To the reader: each result here is what a machine-learned model estimates the named functional would give, not a calculation or measurement. Some random noise has been added.

In the surrogate HSE06 description of scandium substituting for aluminum paired with arsenic substituting for aluminum in θ-Al2O3 (C2/m, #12), the binding energy E_b (isolated defects minus complex) for neutral defects is 0.94 eV.
The table lists the surrogate HSE06 binding energy (positive if they attract) (between neutral defects) for N on O's site next to interstitial S in rutile GeO2 (P42/mnm) as 1.94 eV.
Within surrogate HSE06, the E_b (neutral pair from neutral constituents, > 0 is attractive) for a H_O-Cr_i pair in monoclinic gallia comes to about 2.0 eV.
As for copper on the Mo sublattice with a single Se vacancy as its nearest neighbour in 1L-MoSe2, the pairing energy (isolated neutral defects minus neutral pair, positive if bound) with surrogate HSE06 comes out at 2.6 eV.
Based on surrogate HSE06, the Eb (> 0 is attractive) for neutral defects for the Ta–Au complex (Ta_{i}–Au_{Ga}) in beta-gallium oxide is estimated at 5.65 eV.
The value we adopt for the surrogate HSE06 pairing energy (neutral defects, energy cost of separating the pair) of a vacancy of O next to Au on Ge's site in alpha-quartz GeO2 (P3121) is 3.3 eV.
Density functional theory with surrogate HSE06 puts the association energy (neutral defects, energy cost of separating the pair) for the oxygen-sulfur pair (O(Se)–S(Se)) in zinc-blende ZnSe at 0.39 eV.
[surrogate HSE06] The complex binding energy (positive if bound) for neutral pair from neutral constituents for Co on Si's site next to interstitial Hf in 4H-SiC (P63mc) is 7.1 eV.
